Formula; Symmetry; System; Functional; Remark; Result
glassy Zr₀.₅₈Al₀.₁₅Ti₀.₁₄Si₀.₁₃Ox; -; -; ML-r²SCAN; a learned potential made the glass; static dielectric constant ε_0 18.1
hafnium (Hf); #194; isolated Ni solute atom; ML-r²SCAN; -; ΔH_sol (elemental solute reference) 0.69 eV
GaSe monolayer supported on Co(0001); -; -; ML-r²SCAN+rVV10 with HSE06 band edges; this method failed a lab check; electron injection barrier 0.74 eV
(001) Ni₄In₁₃Y₄La₃ surface; #139; -; ML-r²SCAN; -; WF 3.25 eV
C4N4Te; P212121; (001) surface; ML-r²SCAN+rVV10; -; VBM depth below vacuum 6.76 eV
(112) Pd₂LaB₂C surface; #139; -; ML-RPBE; -; E_ads(H) from RPBE -0.49 eV
glassy SiAlHfOx (Si:Al:Hf = 80:10:10); -; -; ML-r²SCAN with HSE06's shift; "a learned potential made the glass; this method failed a lab check"; predicted optical gap E_opt from Tauc extrapolation 6.51 eV
Ca2MnSbO6; P21/m; -; ML-r²SCAN+U; -; m_e* 1.63 m₀